Surrogate-model predictions for possibly hypothetical materials (not first-principles results).

At the ML-r2SCAN+rVV10 level, a RuSi(110) [P2$_{1}$3]/MgPd(110) [Pm-3m] junction, coincidence cell 4 (remark: this method failed a lab check) shows a work of interfacial separation of 2.95 J m⁻². At the ML-HSE06 with spin–orbit coupling level, AlP0.25Sb0.75/Hg0.1875Mg0.8125S0.4375Te0.5625 on GaSb(001) (remark: this method failed a lab check) shows a valence band offset (AlP$_{0.25}$Sb$_{0.75}$ relative to Hg$_{0.1875}$Mg$_{0.8125}$S$_{0.4375}$Te$_{0.5625}$) of 0.99 eV. At the ML-r2SCAN level, 71.2HfO$_{2}$–13Lu$_{2}$O$_{3}$–15.8MgO glass (mol%) (remark: a learned potential made the glass) shows a DC dielectric constant of 17.3. At the ML-r2SCAN level, cubic CaAl$_{4}$CdS$_{8}$ (No. 227) shows a high-frequency dielectric constant ε$_{∞}$ (r2SCAN) of 5.55. According to ML-PBEsol, from the Fermi surface, monoclinic Y$_{2}$ScAl$_{2}$In$_{4}$Au$_{5}$ (No. 8) has an average unscreened plasma frequency of 3.66 eV. According to ML-r2SCAN+rVV10 with HSE06 band edges, Zn incorporated on the Ta sublattice (ZnTa) in orthorhombic Na$_{3}$TaS$_{4}$ (No. 43) (remark: further charges may be stable) has a (0/-) acceptor level above the valence band of 1.51 eV. At the ML-r2SCAN level, V2S (P2/c) shows a heat of formation of -0.76 eV/atom. According to ML-r2SCAN+rVV10, Sn3GeTe4 (Cm) (at 300 K) has a κ$_{lat}$ without phonon-isotope scattering of 1.55 W/mK.